Estimates from a network trained on simulations for possibly hypothetical materials.

## Ga3Y/a-Al2O3 interface, with 4.5 interfacial O atoms per nm²
ML-r2SCAN results
remark: a learned potential made the glass; this method failed a lab check
effective work function: 4.0 eV

## amorphous Ta58Ti26La16 oxide
ML-r²SCAN+rVV10 results
remark: a learned potential made the glass
formation energy: -3.2 eV/atom

## CdGeMoO6 [P312]
ML-r2SCAN results
shear modulus: 51 GPa

## amorphous Hf0.84Al0.11Zr0.05O1.94
ML-r²SCAN+rVV10 results
remark: a learned potential made the glass
formation energy: -3.7 eV/atom

## trigonal Zr4Fe7Co [P-3m1]
ML-r2SCAN results
estimated band gap: 0.0 eV

## amorphous Sb0.6Se0.32Ge0.08
ML-r²SCAN+D3 results
remark: a learned potential made the glass
formation energy: 0.0 eV/atom

## GaSb/InAs0.8125P0.1875 on GaSb(001)
ML-HSE06+SOC results
remark: this method failed a lab check
hole barrier from the first layer into the second: 0.6 eV

## tetragonal WPd6Te [I-4m2]
ML-r2SCAN results
plasma frequency: 3.4 eV

## crystalline MgNb/a-Al2O3 interface, with 4.5 interfacial O atoms per nm²
ML-r2SCAN results
remark: a learned potential made the glass
unrelaxed work of separation: 2.6 J/m²

## orthorhombic magnesium tetraborate [Cmcm]
ML-r2SCAN results
electronic permittivity: 2.9

## amorphous Zr-B (25 at.% B, balance Zr)
ML-r2SCAN results
remark: a learned potential made the glass
density: 6.2 g/cm³

## monoclinic K3TlU2Se6 [C2/m]
ML-r²SCAN+rVV10 results
mean electron effective mass: 9 electron masses

## monoclinic Sr2Zr3O8 [C2/m], substitutional Ag on the Zr site (Ag(Zr))
ML-DD-RSH-CAM results
remark: further charges may be stable
transition level above valence band (0/-1): 2.7 eV

## TiPt8/H-terminated diamond (111) interface
ML-r²SCAN with HSE06 band edges results
remark: this method failed a lab check
electron barrier: 4.8 eV

## MgZnO (Mg fraction 0.125)/AlGaN (Al fraction 0.0625) heterojunction, coherently strained to (0001)-oriented GaN
ML-HSE06+SOC results
remark: this method failed a lab check
electron barrier from the first layer into the second: 0.3 eV

## NbN/GaP (100) interface
ML-r2SCAN results
interface energy: 0.7 J/m²

## ZnDy2O4 [Imma], (110) surface
ML-r2SCAN results
remark: 4f levels left out
ionization potential: 5.0 eV

## β-Al0.75In0.5Ga0.75O3/β-(Al0.75In0.25)2O3 heterojunction, coherently strained to (−201)-oriented β-Ga2O3
an ML model of a dielectric-dependent hybrid+SOC results
remark: this method failed a lab check
electron barrier from the first layer into the second: 0.8 eV

## amorphous Te0.47Ge0.35Se0.18
ML-r²SCAN+rVV10 results
remark: a learned potential made the glass
Young's modulus: 21 GPa

## orthorhombic Na2AgP [Cmcm], neutral vacant Ag site (Va(Ag)), Ag-rich
ML-r2SCAN results
formation energy: 1.4 eV

## monoclinic AgGaAl4 [P2/c]
ML-r2SCAN results
plasma frequency: 8.1 eV

## trigonal BaMnTeO6 (2-1-12) [P312]
ML-r2SCAN results
ionization potential: 5.7 eV

## CaSc11Ni [C2/m], (010) surface
an ML model of the study of adsorption in HSE06 (starting from r²SCAN's structures) results
adsorption energy of OH by HSE06: -2.8 eV

## Nb (110) deposited on corundum-structured Ga2O3 (01−12)
ML-r²SCAN+rVV10 with HSE06 band edges results
electron barrier: 0.6 eV

## rhombohedral KHoS2 (10-11)/trigonal SiO2 (10-11) heterojunction, lattice match 2
ML-r²SCAN+rVV10 with HSE06 band edges results
remark: 4f levels left out
valence offset (film less substrate): 3.5 eV

## La2ZrO5 [C2/c]
ML-r²SCAN+rVV10 results
bulk modulus: 134 GPa

## AgNbO3/PbTiO3 heterojunction, coherently strained to (001)-oriented SrZrO3
an ML model of a dielectric-dependent hybrid+SOC results
remark: this method failed a lab check
electron barrier from the first layer into the second: 0.4 eV

## monoclinic TlCa2W2ReO12 [C2/c]
ML-r2SCAN results
hole mass: 4 m_e

## amorphous Mo64Ta27Ca9 oxynitride with 40% N
ML-r²SCAN+rVV10 results
remark: a learned potential made the glass
Young's modulus: 114 GPa

## IrGa/H-terminated diamond (110) interface
ML-r2SCAN results
interface energy: 0.1 J/m²

## amorphous silicon strontium oxynitride (Si0.51Sr0.49O1.336N0.116)
ML-r2SCAN results
remark: a learned potential made the glass
estimated gap with tail states: 3.6 eV

## LaRh2/ZnS (001) interface
ML-r2SCAN results
interface energy: -0.7 J/m²